Properties predicted by machine learning (not calculations):

Ga3Cu3Te4Se2 (C2), Si incorporated on the Ga sublattice (Si_Ga), in the growth that favours it most by ML-r²SCAN+rVV10 with HSE06 band edges (remark: further charges may be stable) => formation energy with Fermi level at valence band top (charge +1) 0.15 eV